Predictions of a model fitted to DFT for real and hypothetical materials (not first-principles results)

We ran ML-r2SCAN+U on monoclinic Sr6Eu4Ge15S40 (No. 15) and found that its energy offset ΔE to the next same-spin valence band is 0.000 eV.